Estimated by a model fitted to DFT

wurtzite AlN, nearest-neighbor pair of an O_i interstitial and an oxygen interstitial / surrogate HSE06 (remark: shallow levels aren't counted) / +2/+1 ionization level above the VBM: 0.03 eV